| compound | functional | remark | electron barrier from the first layer into the second [eV] |
|---|---|---|---|
| Ga₀.₅In₀.₅P/Al₀.₈₁₂₅Ga₀.₁₈₇₅As₀.₆₈₇₅P₀.₃₁₂₅ on a (001) AlAs₀.₁₈₇₅P₀.₈₁₂₅ substrate | ML-HSE06 + SOC | this method failed a lab check | -0.2 |
| GaSb₀.₇₅As₀.₂₅/Si₀.₅₉₃₇₅Ge₀.₃₄₃₇₅Sn₀.₀₆₂₅ on a (001) GaSb substrate | ML-HSE06 + SOC | this method failed a lab check | -0.4 |
| Cd₀.₉₃₇₅Zn₀.₀₆₂₅Te/magnesium telluride on a (001) CdSe₀.₃₁₂₅Te₀.₆₈₇₅ substrate | ML-HSE06 + SOC | this method failed a lab check | 1.0 |
| In0.625Ga0.375As0.625P0.375/AlAs0.6875P0.3125 on InP(001) | ML-HSE06 + SOC | this method failed a lab check | 0.4 |